Surrogate-model predictions for real and hypothetical materials

When monoclinic CsCu2F5 (P21/c) is calculated with ML-r²SCAN, the m_h is 17.4 mₑ.

We ran ML-r²SCAN on orthorhombic AlTlTeSeI2 (Cmmm) and found that its E_form is -0.61 eV atom⁻¹.

We ran ML-r2SCAN+rVV10 on a-Ge34S39Se27 (remark: a learned potential made the glass) and found that its mass density ρ_m is 3.34 g/cm3.

We ran ML-r²SCAN on orthorhombic K4Ca2YbNb2O13 (Amm2) and found that its unscreened plasma frequency is 0.57 eV.

We ran ML-r2SCAN+rVV10 on a stack of two Zr2PTe2 monolayers (remark: this method failed a lab check) and found that its work of adhesion is 0.361 J m⁻².

When monoclinic KSr2RuNb2O9 (P2/m) is calculated with ML-GGA-PBEsol, the bulk modulus B_0 is 189 GPa.

We ran ML-r2SCAN with HSE06 band edges on the ScIn3/InGaP2 (001) interface (remark: this method failed a lab check) and found that its n-type SBH is 0.51 eV.

When Fe2CrNbTe6 (P-31m) is calculated with ML-r2SCAN+rVV10, the unscreened plasma frequency is 1.49 eV.

When hexagonal Rb2Mo3O9(TeO3) (P63) is calculated with ML-r²SCAN, the shear modulus is 23.0 GPa.

When monoclinic AuBiO2(OH)2 (C2/c) is calculated with ML-r2SCAN+rVV10, the bulk modulus B_0 is 69 GPa.

We ran ML-r2SCAN+U on triclinic ScVO3 (P-1) and found that its shear modulus is 85 GPa.

When a-As17Ge4Te79 is calculated with ML-r2SCAN+D3 (remark: a learned potential made the glass), the energy of formation is 0.12 eV atom⁻¹.

When AlPdCuSi2 (I-4m2) is calculated with ML-r²SCAN, the unscreened plasma frequency is 5.81 eV.

We ran ML-r²SCAN on the (100) surface of ZrPdZnIn (F-43m) and found that its WF is 4.30 eV.

We ran ML-r2SCAN+rVV10 on a stack of two HoOBr monolayers (remark: this method failed a lab check) and found that its work of adhesion is 0.267 J m⁻².

We ran ML-r2SCAN+rVV10 on a (001)-oriented surface of monoclinic LaAl2Se4S (C2) and found that its specific surface energy is 0.51 J m⁻².

We ran ML-r²SCAN on monoclinic CoRhTe4 (P21/c) and found that its Drude plasma frequency calculated with r2SCAN is 1.94 eV.

When La3HfMg3 (C2/m) is calculated with ML-r²SCAN, the E_form is 0.02 eV atom⁻¹.

When Ba3Co2O5Cl2 (Imm2) is calculated with ML-r2SCAN+U and HSE06, the ε_inf is 4.48.

When LaPd2Cr2 (I4/mmm) is calculated with ML-r²SCAN, the electrical resistivity at 300 K is 56 uOhm cm.

When Ni2Si (100) on BaSiN2 (010) is calculated with ML-r2SCAN+rVV10 (remark: this method failed a lab check), the interfacial work of separation is 1.19 J m⁻².

When the In0.4375Al0.375Ga0.1875As/GaAs0.5P0.5 interface on InP(001) is calculated with ML-HSE06 + SOC (remark: this method failed a lab check), the electron barrier from In0.4375Al0.375Ga0.1875As into GaAs0.5P0.5 is 0.08 eV.

When hexagonal Mn2Nb6PdO5 (P-6m2) is calculated with ML-r²SCAN, the E_form is -1.57 eV atom⁻¹.

When amorphous 89SiO2-4.7La2O3-6.3SrO (mol%) is calculated with ML-r2SCAN+rVV10 (remark: a learned potential made the glass), the formation energy E_f is -3.07 eV atom⁻¹.

We ran ML-r2SCAN+rVV10 with HSE06 band edges on Fddd TiSi2(001) on Ia-3 Dy2O3(110) (remark: this method failed a lab check; 4f levels left out) and found that its n-type SBH is 1.47 eV.

We ran ML-r²SCAN on a (01-18)-oriented surface of rhombohedral BC2N (R3m) and found that its ionisation energy is 5.73 eV.

When tetragonal VRhPt2 (P4/mmm) is calculated with ML-GGA-PBEsol, the shear modulus is 144 GPa.

We ran ML-r²SCAN on orthorhombic Nd3TaO7 (Cmcm) and found that its α_V/3 at 300 K is 6.7 ppm/K.

We ran ML-r2SCAN with HSE06 band edges on the BaSi6/Si (100) interface, with Sr segregated at the interface (remark: this method failed a lab check) and found that its n-type SBH is 0.39 eV.

We ran ML-HSE on amorphous 33.6Ta2O5-30.3Sc2O3-36.1TiO2 (mol%) (remark: a learned potential made the glass) and found that its estimated band gap E_g including band-tail states is 4.44 eV.

When monoclinic TiHfS4 (Cc) is calculated with ML-r2SCAN+U, the shear modulus is 22.1 GPa.

When PbTi0.25Ge0.75O3/CaHfO3 on GdScO3(001) is calculated with an ML model of a dielectric-dependent hybrid + SOC (remark: this method failed a lab check), the hole barrier from PbTi0.25Ge0.75O3 into CaHfO3 is 1.16 eV.